Learned estimates of DFT results

ML-r2SCAN+U shifted to the HSE06 gap gives Sc2FeO4F2 (P-1) an efficiency of an ideal solar cell 0.5 μm thick by direct absorption of 19.2 %. ML-r2SCAN shifted to the HSE06 gap gives RuLi8O6 (R-3) an efficiency of an ideal solar cell 0.5 μm thick by direct absorption of 15.3 %. ML-r2SCAN+rVV10 shifted to the HSE06 gap predicts that PdK2I4F2 (C2/m) has an efficiency of an ideal solar cell 0.5 μm thick by direct absorption of 16.7 %. ML-r2SCAN+rVV10 shifted to the HSE06 gap predicts that Ni3CrTe4Se4S12 (I-4m2) has an efficiency of an ideal solar cell 0.5 μm thick by direct absorption of 23.8 %.